Estimates, from a fitted model

# ML-estimated bandgap [eV]; ML-estimated Debye temperature [K]
GaSb0.5P0.5 1.5 338
KGaAs0.8P1.2O7 5.4 441
SmGa₂As₂ 0.37 286
PBiSe₄ 1.3 162
In₁.₉₆Bi₀.₀₄O₃ 3.5 414
Sc2H6Se3S12 2.3 229
Lu₀.₅₇Pr₀.₄₃VO₄ 3.4 391
Cs₁.₉₅K₀.₀₅AgBiBr₆ 2.1 137
La₃LuTe₆ (Pnnm) 0.53 196
AlHoOBr₄ 5.2 158
Cs₂Pt₀.₂Pd₀.₈Se₈ 1.4 141
In0.5Sc1.5O3 5.1 585
YF₀.₁P₀.₉Se₂S₂ 2.4 236
RbMgAs 1.2 254
aluminium selenate 5.3 439
LiBe₂BI₂O₃ 6.1 293